# Machine-learning estimates for real and hypothetical materials

[ML-r2SCAN+rVV10] orthorhombic K2GeBr4 (space group Pnma): shear modulus = 6.1 GPa
[ML-r2SCAN] triclinic InAsO4·H2O (space group P-1) (remark: without LO-TO splitting): ω_max(Γ) = 3422 cm^-1
[an ML model of a dielectric-dependent hybrid+SOC] KNbO3/LaInO3 on LaInO3(001) (remark: this method failed a lab check): ΔE_c (LaInO3 relative to KNbO3) = 1.96 eV
[ML-HSE06+SOC] GaAs0.0625Sb0.9375/GaAs on In0.3Ga0.7As(110) (remark: this method failed a lab check): ΔE_v (GaAs0.0625Sb0.9375 relative to GaAs) = 0.91 eV
[ML-r2SCAN+rVV10] amorphous Ge43As26Se31 (at.%) (remark: a learned potential made the glass): mass per unit volume = 4.85 g/cm3
[ML-r2SCAN+rVV10] orthorhombic Hf3MoN6 (space group Pnma): electron effective mass = 1.06 m_0
[ML-r2SCAN] tetragonal YTiRuGa2 (space group I-4m2), (001) face: electron work function = 2.92 eV
[ML-r2SCAN with HSE06 band edges] K2Cu3O2I (space group R-3m), Ni on Cu's site, in the growth that favours it most (remark: further charges may be stable): energy of defect formation with the Fermi level at the gap centre = 1.33 eV
[an ML model of a dielectric-dependent hybrid+SOC] LaGa0.75Sc0.25O3/K0.5Ag0.5Nb0.75Sb0.25O3 on K0.5Ag0.5NbO3(001) (remark: this method failed a lab check): ΔE_v (LaGa0.75Sc0.25O3 relative to K0.5Ag0.5Nb0.75Sb0.25O3) = -0.15 eV
[ML-r2SCAN] Cd2SnO4 (space group P4122): static dielectric constant κ = 10.5
[an ML model of a learned potential] amorphous As11Sb3Se79S7 (at.%): density (d) = 4.08 g/cm3
[ML-r2SCAN+rVV10 with HSE06 band edges] rhombohedral KNdTe2 (0001)/cubic HfO2 (111) heterointerface, fit 2 (remark: 4f levels left out): ΔE_v (KNdTe2 relative to HfO2) = 5.26 eV
[ML-r2SCAN+rVV10] trigonal K4Th5O12 (space group P-3): shear modulus = 35.8 GPa
[ML-PBEsol+SOC] AgS2 (space group P2/c): ρ(300 K) = 37.0 micro-ohm cm
[ML-r2SCAN] trigonal In2WN2 (space group P-3m1), (10-10) face: electron work function = 3.92 eV
[ML-r2SCAN] ZrN on Si(001), with segregated Mg: interface energy = 1.45 J/m²
[ML-PBEsol] tetragonal AcRhAsO (space group P4/nmm): estimated E_gap = 0.00 eV
[ML-r2SCAN] amorphous Ge20Te31Se49 (at.%) (remark: a learned potential made the glass): DC dielectric constant = 13.1
[ML-r2SCAN] PtGe on 3C-SiC(110): interface energy = 1.60 J/m²
[ML-r2SCAN] rhombohedral Y2(CN2)3 (space group R-3), (0001) face: surface energy σ = 0.65 J/m²
[ML-r2SCAN] tetragonal IrCu2Ga7 (space group P4/mnc): K_0 = 110 GPa
[ML-r2SCAN+U] yavapaiite (KFe(SO4)2) (remark: without LO-TO splitting): ω_max(Γ) = 1290 cm^-1
[ML-r2SCAN] HfCr2B6Ir6 (space group Fddd), (010) surface: electron work function = 4.89 eV
[ML-G0W0 with spin-orbit coupling] Cs3BiO (space group P21/m): estimated E_gap = 1.39 eV